Properties predicted by machine learning for real and hypothetical materials (not calculations)

| crystal | space group | case | functional | remark | result |
|---|---|---|---|---|---|
| BaTiO<sub>3</sub>–Ba<sub>0.5</sub>Pb<sub>0.5</sub>HfO<sub>3</sub> heterointerface on Ba<sub>0.5</sub>Sr<sub>0.5</sub>Zr<sub>0.75</sub>Sn<sub>0.25</sub>O<sub>3</sub>(001) | - | - | an ML model of a dielectric-dependent hybrid + SOC | this method failed a lab check | conduction band step from BaTiO<sub>3</sub> to Ba<sub>0.5</sub>Pb<sub>0.5</sub>HfO<sub>3</sub> 1.36 eV |
| a-SiSeS (atomic ratio Si:Se:S = 5:78:17) | - | - | ML-r2SCAN | a learned potential made the glass | static dielectric constant 7.03 |
| F<sub>6</sub>NaRb<sub>2</sub>Rh | Fm-3m | at T = 300 K | ML-r2SCAN | - | isotopically pure κ<sub>ph</sub> 1.93 W/m-K |
| K2CdF4 | Pbam | (110) surface | ML-r²SCAN+rVV10 | - | ionisation energy 6.06 eV |